Values estimated by a neural network for possibly hypothetical materials (not simulated directly).

[ML-r2SCAN] fcc Pd, Ge at infinite dilution: solution enthalpy referenced to the pure solute element = -1.4 eV
[ML-r²SCAN+rVV10] amorphous Hf54Mg46 oxide (remark: a learned potential made the glass): mass density (ρ) = 7.3 g/cm3
[ML-r²SCAN+rVV10] Li2SnTe2H2O10 (#81): formation energy = -1.4 eV atom⁻¹
[ML-r²SCAN+rVV10, averaged at 300 K] C17H15NO3 (P-1): ⟨mh*⟩ = 9 m₀
[ML-r²SCAN+rVV10] melt-quenched amorphous SiC0.538 (mass density 2.344 g cm⁻³) (remark: a learned potential made the glass): formation energy relative to the pure elements = 0.3 eV atom⁻¹
[ML-r²SCAN+rVV10] scandium trialuminide (111)–zirconia (111) (baddeleyite structure) interface (remark: this method failed a lab check): work of interfacial separation per unit area = 1.2 J/m²
[ML-r²SCAN+rVV10] P-4m2 InGaP2(100) [zincblende (110)] on R-3m Ba3V2O8(01-15), fit 2 (remark: this method failed a lab check): interface separation energy = 1.0 J/m²
[ML-r2SCAN] Ag5AuF4 (#8): estimated E_gap = 0.3 eV